Approximate values: calculated results with some random noise added.

We consider a B–B defect pair (B_Si–B_C) in 4H-SiC (P6_3mc), for which the approximate HSE E_bind (neutral defects, isolated defects minus complex) is about 1.57 eV.
For the E_bind (neutral defects, isolated defects minus complex) for a Ti–Sc defect pair (Ti_Zr–Sc_Zr) in baddeleyite (ZrO2), the approximate HSE value is about 0.63 eV.
For a Si–Al defect pair (Si_Ga–Al_Ga) in monoclinic indium gallium zinc oxide (InGaZnO4) (P2/m, an ordered alloy), the E_bind (neutral defects, isolated defects minus complex) at the approximate HSE level of theory is about -0.05 eV.
The approximate HSE number for the E_bind (neutral defects, isolated defects minus complex) of a vacancy–Zn defect pair (V_Si–Zn_Si) in Si is about 2.33 eV.
For the E_bind (neutral defects, isolated defects minus complex) for a Re–O defect pair (Re_W–O_Se) in 2H-WSe2 (remark: the donor level of Re_W is probably too deep), the approximate HSE value is about 0.33 eV.
Next is a Se–B defect pair (Se_As–B_Ga) in gallium arsenide (GaAs), where approximate HSE puts the E_bind (neutral defects, isolated defects minus complex) at -0.26 eV.
The predicted E_bind (neutral defects, isolated defects minus complex) for a vacancy–C defect pair (V_N–C_B) in h-BN (remark: C_B–v_N can rearrange into a lower defect), using approximate HSE, is about 1.89 eV.
The approximate HSE functional places the E_bind (neutral defects, isolated defects minus complex) for a S–Ga defect pair (S_C–Ga_Si) in 4H-SiC at about 3.71 eV.
The approximate HSE number for the E_bind (neutral defects, isolated defects minus complex) of a vacancy–S defect pair (V_Al–S_N) in aluminum nitride (AlN) (remark: S_N–v_Al can rearrange into a lower defect; v_Al can rearrange into a lower defect) is about 5.9 eV.
